Estimates, from a fitted model

Columns: ML-estimated mean atomic volume [Å^3]; ML-estimated formation enthalpy [eV/atom]; ML-estimated melting temperature [K]; ML-estimated volume modulus [GPa]; ML-estimated rigidity modulus [GPa]
As9Tl5S18: 25, -0.25, 620, 19, 10.1
DyBa2ClBr6: 32, -2.50, 1060, 27, 12.4
PtSe3: 21, -0.31, 1041, 48, 27.4
sodium hexafluoroindate: 13.6, -2.94, 1207, 42, 21.9
Fe8Ge2B3: 10.4, -0.22, 1582, 190, 94
Na6Co7Cd16: 20, 0.03, 816, 52, 22.4
CuLa2Sr2O6: 14.9, -3.00, 1997, 110, 53
ReP2H5O3 [P21/c]: 11.7, -0.95, 532, 18, 10.9
Ga7Mn12Y2: 15.3, -0.29, 1460, 100, 66
RuSe4: 22, -0.35, 952, 37, 23.0
CsP3Sn4O12: 17.5, -2.13, 920, 20, 17.6
YPbCo3.64Fe0.36O7: 12.7, -1.79, 1602, 130, 47.4
Cu9Tl2O6F8: 12.7, -1.30, 1062, 66, 26.3
Cd10NiPr6: 25, -0.38, 1087, 55, 24.9
Li2PS2O9: 12.3, -2.03, 787, 31, 18.7
Mn2Cs2Si2O7: 16.9, -2.65, 1394, 56, 26.4
AgVCs2Se4: 34, -0.94, 995, 17, 7.3
RuBiF7: 14.5, -2.11, 717, 28, 16.0
Cs6ZrIr3F22: 18.4, -2.63, 820, 20, 10.3
NaSc5S8: 21, -2.10, 1784, 72, 32.1
ErKB4H16: 11.1, -0.29, 609, 16, 8.2
CoBGa: 10.3, -0.25, 1290, 170, 95
GaAgCs2F6: 17.6, -2.69, 948, 43, 17.5
Li15P2W3O15: 9.7, -2.26, 1350, 80, 54
C5I2H6O: 14.3, -0.11, 426, 10, 4.33
Sr2(HF2)(AsF6)F2: 13.3, -3.06, 701, 40, 17.9
K5NdAg2F10: 17.3, -2.85, 929, 43, 17.0
NdAu3SeO9: 14.6, -1.10, 1154, 78, 28.3
Eu2MnGe2O7: 15.1, -2.56, 1628, 90, 35.2
W3Ti4Rb6O20: 15.2, -2.67, 1438, 77, 40.0
DySeO4F: 14.6, -2.33, 1223, 69, 31.7
Cs3F7Pd2: 22, -2.31, 842, 21, 9.0